A fitted model's guesses for possibly hypothetical materials (not first-principles results).

Al0.57Sr0.35Hf0.08Ox glass by ML-r2SCAN with HSE06's shift (remark: a learned potential made the glass; this method failed a lab check) → estimated Tauc gap 5.38 eV
Al0.89Ti0.08La0.03Ox glass by ML-r2SCAN with HSE06's shift (remark: a learned potential made the glass; this method failed a lab check) → estimated Tauc gap 4.44 eV
amorphous Si41Fe36B23 oxide by ML-r2SCAN with HSE06's shift (remark: a learned potential made the glass; this method failed a lab check) → estimated Tauc gap 4.67 eV
Sr0.54Al0.39Si0.07Ox glass by ML-r2SCAN with HSE06's shift (remark: a learned potential made the glass; this method failed a lab check) → estimated Tauc gap 4.88 eV
Ta0.43Pb0.22Si0.18P0.17Ox glass by ML-r2SCAN with HSE06's shift (remark: a learned potential made the glass; this method failed a lab check) → estimated Tauc gap 4.66 eV
Ti0.83La0.17Ox glass by ML-r2SCAN with HSE06's shift (remark: a learned potential made the glass; this method failed a lab check) → estimated Tauc gap 4.13 eV
strontium aluminum oxynitride glass (Sr0.75Al0.25O0.483N0.428) by ML-r2SCAN with HSE06's shift (remark: a learned potential made the glass; this method failed a lab check) → estimated Tauc gap 2.54 eV
Al0.6Hf0.4Ox glass by ML-r2SCAN with HSE06's shift (remark: a learned potential made the glass; this method failed a lab check) → estimated Tauc gap 5.81 eV
amorphous La48Ta29Al23 oxide by ML-r2SCAN with HSE06's shift (remark: a learned potential made the glass; this method failed a lab check) → estimated Tauc gap 5.23 eV
Se0.58Ge0.29Sb0.13 glass by ML-r2SCAN with HSE06's shift (remark: a learned potential made the glass; this method failed a lab check) → estimated Tauc gap 1.29 eV
tin zinc indium oxide glass (Zn/(Sn+Zn+In) = 0.37, In/(Sn+Zn+In) = 0.24) by ML-r2SCAN with HSE06's shift (remark: a learned potential made the glass; this method failed a lab check) → estimated Tauc gap 2.10 eV
Sb0.42Te0.27S0.17Ge0.14 glass by ML-r2SCAN with HSE06's shift (remark: a learned potential made the glass; this method failed a lab check) → estimated Tauc gap 0.56 eV